# Values estimated by a neural network for possibly hypothetical materials (not calculations)

junction between SrHf0.5Ti0.5O3 and PbHfO3 on Ba0.5Sr0.5TiO3(001) by an ML model of a dielectric-dependent hybrid with spin–orbit coupling (remark: this method failed a lab check) -> hole barrier from the first layer into the second -1.00 eV
AlSm2LuO6 (P21/c) by ML-DFT (r2SCAN) (remark: 4f levels left out) -> estimated band gap 5.18 eV
junction between K0.5Na0.5TaO3 and YInO3 on BaHf0.75Sn0.25O3(001) by an ML model of a dielectric-dependent hybrid with spin–orbit coupling (remark: this method failed a lab check) -> hole barrier from the first layer into the second 0.11 eV
monolayer GeSe on TiC(100) by ML-r²SCAN+rVV10 with HSE06 band edges (remark: this method failed a lab check) -> electron barrier 1.25 eV
junction between InAlP (In content 75%) and In0.5Al0.25Ga0.25P on GaAs(001) by ML-HSE06 with spin–orbit coupling (remark: this method failed a lab check) -> hole barrier from the first layer into the second 0.10 eV
AgSnTeO6 (C2/c) by ML-DFT (r2SCAN) (remark: without LO-TO splitting) -> highest zone-center phonon frequency 674 cm⁻¹
HfNb7Mo4 (P-3m1), neutral Mo vacancy, μ_Mo at the Mo-rich limit by ML-DFT (r2SCAN) -> formation energy 2.97 eV
Si2Sr2O9 on top of GaAs by ML-r²SCAN with hybrid band edges (remark: a learned potential made the glass; this method failed a lab check) -> electron barrier 2.65 eV